Machine-learning estimates, not calculations

R-3c MgCO3(10-14) on an I4/mmm Ca4Bi2O(001) substrate
functional: ML-r²SCAN+rVV10
work of separation: 0.63 J/m²

I4/m Nb5Se4(110) on I-42d SiO2(001)
functional: ML-r²SCAN+rVV10
remark: this method failed a lab check: work of separation
work of separation: 1.26 J/m²

P4/mmm MnGa(001) on Pnma CaZrO3(001)
functional: ML-r²SCAN+rVV10
remark: this method failed a lab check: work of separation
work of separation: 1.69 J/m²

Pm-3m HfRu(110) on a Fm-3m PbSe(100) substrate
functional: ML-r²SCAN+rVV10
remark: this method failed a lab check: work of separation
work of separation: 2.08 J/m²

Pm-3m CoAl(110) on a Pm-3m ZrRh3(100) substrate
functional: ML-r²SCAN+rVV10
work of separation: 4.5 J/m²

Fm-3m Co(110) on a Fm-3m Ni(111) substrate
functional: ML-r²SCAN+rVV10
work of separation: 3.88 J/m²

I4/mmm Ba2ZrO4(001) on an I-4 ZnIn2Te4(100) substrate
functional: ML-r²SCAN+rVV10
work of separation: 0.34 J/m²

Fd-3m LaNi2(100) on an I-42m NiSi3P4(100) substrate
functional: ML-r²SCAN+rVV10
remark: this method failed a lab check: work of separation
work of separation: 3.32 J/m²

I4/m Ba2CaWO6(110) on a Pm-3m RbAu(100) substrate
functional: ML-r²SCAN+rVV10
work of separation: 0.68 J/m²

Im-3m Nb(100) on a P63/m PrBr3(11-20) substrate
functional: ML-r²SCAN+rVV10
remark: this method failed a lab check: work of separation
work of separation: 0.85 J/m²

P63/mmc AuSn(0001) on a P63/mcm Zr5Al3C(0001) substrate
functional: ML-r²SCAN+rVV10
work of separation: 3.21 J/m²

P-6m2 WN(0001) on a Pm-3m ThTe(110) substrate
functional: ML-r²SCAN+rVV10
work of separation: 4.15 J/m²

Fm-3m Co(100) on a P-62m NaO(10-10) substrate
functional: ML-r²SCAN+rVV10
remark: this method failed a lab check: work of separation
work of separation: 1.83 J/m²

P4/mbm Mo3B2(110) on a Fm-3m Al(111) substrate
functional: ML-r²SCAN+rVV10
work of separation: 3.97 J/m²

P-62m TaN(10-10) on a P3121 Se(10-10) substrate
functional: ML-r²SCAN+rVV10
remark: this method failed a lab check: work of separation
work of separation: 2.69 J/m²

P63/mmc V2GaC(10-10) on an I4/mmm Ba2ZnN2(110) substrate
functional: ML-r²SCAN+rVV10
remark: this method failed a lab check: work of separation
work of separation: 1.31 J/m²

Fd-3m Ge(111) on an Imma Ca3GeO(110) substrate
functional: ML-r²SCAN+rVV10
work of separation: 1.96 J/m²

P63/mmc Os(0001) on a Pna21 ZnCl2(110) substrate
functional: ML-r²SCAN+rVV10
remark: this method failed a lab check: work of separation
work of separation: 0.83 J/m²

Pnma MoO3(100) on Pnnm InS(100)
functional: ML-r²SCAN+rVV10
work of separation: 0.25 J/m²

P213 CoSi(111) on an Im-3m Mo(110) substrate
functional: ML-r²SCAN+rVV10
work of separation: 4.9 J/m²

P42/mnm MoO2(101) on a C2/m Pt3Si(11-1) substrate
functional: ML-r²SCAN+rVV10
work of separation: 2.59 J/m²

P4/mmm NbRu(110) on a Pnma SrZrO3(010) substrate
functional: ML-r²SCAN+rVV10
remark: this method failed a lab check: work of separation
work of separation: 2.29 J/m²

P21/m TiS3(10-1) on a Fm-3m CdF2(110) substrate
functional: ML-r²SCAN+rVV10
work of separation: 0.61 J/m²

Pbam Ti9Se2(010) on P63/mmc VP(10-10)
functional: ML-r²SCAN+rVV10
work of separation: 2.15 J/m²

I41/amd YVO4(100) on a P-6m2 InSe(0001) substrate
functional: ML-r²SCAN+rVV10
work of separation: 0.28 J/m²

I-42d CuInSe2(110) on a Cmc21 Sr2Nb2O7(010) substrate
functional: ML-r²SCAN+rVV10
work of separation: 0.67 J/m²

P-3m1 MgBe2N2(0001) on a P63/mmc WSe2(0001) substrate
functional: ML-r²SCAN+rVV10
work of separation: 0.35 J/m²

Pm-3m BaSnO3(100) on a Fd-3m MgRh2O4(100) substrate
functional: ML-r²SCAN+rVV10
work of separation: 2.46 J/m²

Pmc21 AlInN2(010) [wurtzite (10-10)] on Pnma GdGaO3(110)
functional: ML-r²SCAN+rVV10
work of separation: 2.14 J/m²

I4/mmm CaO2(001) on a P4/mmm TlAlF4(001) substrate
functional: ML-r²SCAN+rVV10
work of separation: 0.22 J/m²

P-6m2 WC(10-11) on a Cmcm HfSi2(021) substrate
functional: ML-r²SCAN+rVV10
work of separation: 3.35 J/m²

Fm-3m NaCl(100) on an I4/mmm Sr2TiO4(001) substrate
functional: ML-r²SCAN+rVV10
work of separation: 0.9 J/m²